| compound | space group | case | theory | remark | result |
|---|---|---|---|---|---|
| YP (100)/HfO$_{2}$ (010) (Pbca) interface | - | - | ML-r2SCAN+rVV10 | this method failed a lab check | separation work 1.60 J/m^2 |
| triclinic ZnCoF$_{5}$ | P$\bar{1}$ | - | ML-HSE06 | - | predicted VBM–CBM gap 3.75 eV |
| bilayer TaSe2 | - | - | ML-r2SCAN+rVV10 | this method failed a lab check | interfacial work of separation 0.359 J/m^2 |
| amorphous Ti69Si31 oxynitride with 41% N | - | - | ML-r2SCAN+rVV10 | a learned potential made the glass | ΔE$_{form}$ -2.40 eV/atom |
| monoclinic Sc$_{4}$SnTeS$_{14}$ | P2/m | tellurium vacancy defect, optimal growth conditions for forming the defect | ML-r2SCAN with HSE06 band edges | further charges may be stable | midgap formation energy 1.26 eV |
| (0001)-oriented rhombohedral Ac$_{2}$ZrP$_{2}$N$_{6}$ surface | R$\bar{3}$m | - | ML-r2SCAN | - | VBM depth below vacuum 3.24 eV |
| Ti(0001) on CaZrO3(001) (orthorhombic perovskite structure) | - | - | ML-r2SCAN+rVV10 | this method failed a lab check | ideal work of separation (W$_{sep}$) 2.56 J/m^2 |
| NbGa$_{3}$/AlAs (110) | - | - | ML-r2SCAN with HSE06 band edges | this method failed a lab check | electron Schottky barrier 0.82 eV |
| cubic ScPt$_{2}$ | Fd$\bar{3}$m | - | ML-r2SCAN | - | modulus of rigidity 83 GPa |
| tetragonal Cu$_{2}$Sn$_{2}$Pd$_{3}$Rh$_{3}$ | I4/mmm | - | ML-r2SCAN | - | bare plasma frequency ω$_{pl}$ 4.36 eV |
| BaZnIn2Al | I-4m2 | - | ML-r2SCAN | - | predicted VBM–CBM gap 0.00 eV |
| tetragonal Rh$_{2}$Br$_{6}$Ag | I4/mmm | - | ML-r2SCAN | - | B$_{0}$ 26.0 GPa |
| interface of LaGaO$_{3}$ with Sr$_{0.5}$Pb$_{0.5}$TiO$_{3}$, strained to NdGaO$_{3}$ (001) | - | - | an ML model of a dielectric-dependent hybrid + SOC | this method failed a lab check | conduction-band offset (Sr$_{0.5}$Pb$_{0.5}$TiO$_{3}$ minus LaGaO$_{3}$) -2.15 eV |
| TaPd3Pt12 | P4/mmm | - | ML-r2SCAN | - | bare plasma frequency ω$_{pl}$ 4.55 eV |
| monoclinic Cr$_{2}$CdTe$_{6}$ | P2$_{1}$/m | - | ML-r2SCAN | - | B$_{0}$ 35.7 GPa |
| triclinic Sc$_{4}$BiSb$_{3}$S$_{12}$ | P1 | - | ML-GW (G0W0@r2SCAN) | - | predicted VBM–CBM gap 2.34 eV |
| monolayer MoSe2 on Bi(01-12) | - | - | ML-r2SCAN+rVV10 with HSE06 band edges | this method failed a lab check | electron Schottky barrier 0.55 eV |
| 1L PdSe$_{2}$/Rh (100) | - | - | ML-r2SCAN+rVV10 | - | rigid work of separation 3.09 J/m^2 |
| rhombohedral TiGa$_{21}$Si$_{9}$O$_{47}$ | R$\bar{3}$ | - | ML-r2SCAN+U | - | CBM effective mass 0.46 mₑ |
| tetragonal Zr$_{2}$CoCu | I$\bar{4}$m2 | - | ML-r2SCAN | - | modulus of rigidity 38.6 GPa |
| trigonal BaGeC$_{3}$ | P3$_{1}$21 | - | ML-HSE06+D3 | - | predicted VBM–CBM gap 0.64 eV |
| K2ZnPoS | P21 | at 300 K | ML-r2SCAN+rVV10 | - | monoisotopic lattice thermal conductivity 0.82 W m-1 K-1 |
| NbReSeCl2 | P1 | - | ML-r2SCAN+D4 | - | E$_{f}$ -1.02 eV/atom |
| amorphous 69B$_{2}$O$_{3}$-25Y$_{2}$O$_{3}$-6La$_{2}$O$_{3}$ (mol%) | - | - | ML-r2SCAN with HSE06's shift | a learned potential made the glass; this method failed a lab check | predicted Tauc gap 6.66 eV |